Estimates from a network trained on simulations for real and hypothetical materials (not first-principles results)

AuCa<sub>4</sub>Sc in P2<sub>1</sub>/m by ML-r²SCAN -> resistivity times mean free path along best axis 26.1 ×10⁻¹⁶ Ω m²
F<sub>4</sub>LuRb in Fm-3m by ML-r²SCAN -> electron polaron mass 1.49 m_e
F<sub>6</sub>NbSr in R-3m by ML-r²SCAN shifted to the HSE06 gap -> refractive index at 589 nm (along c) 1.44
MgMoSe<sub>4</sub> in P-6m2 by ML-r²SCAN+rVV10 -> transverse sound speed 1.92 km/s
Ti2Mn2Ni3Bi6O24 in Pmm2 by ML-r²SCAN+U -> estimated band gap with spin-orbit coupling 0.16 eV
FeGe<sub>2</sub>La<sub>2</sub> in C2/m by ML-r²SCAN -> resistivity times mean free path 101 ×10⁻¹⁶ Ω m²
O<sub>4</sub>SSr in P2/c by ML-r²SCAN -> r2SCAN gap without the coupling 6.48 eV
V3CuAs in C2/m by ML-r²SCAN -> resistivity times mean free path 28.7 ×10⁻¹⁶ Ω m²
Ag<sub>4</sub>GeS<sub>7</sub>Sb<sub>4</sub>Te<sub>2</sub> in Pnma by ML-r²SCAN and r²SCAN+rVV10 -> ionic permittivity 17.0
Ag<sub>4</sub>In<sub>4</sub>Y in I4/m by ML-r²SCAN -> resistivity times mean free path along best axis 15.1 ×10⁻¹⁶ Ω m²
FeMn<sub>7</sub>Ni<sub>8</sub>Sn<sub>8</sub> in P3m1 by ML-r²SCAN -> lowest plasma frequency 3.90 eV
Ca<sub>2</sub>Cu<sub>4</sub>Si<sub>4</sub>Y in P2<sub>1</sub>/m by ML-r²SCAN -> absorption of a small sphere in water (700 to 1350 nm) 7.86 μm²/μm³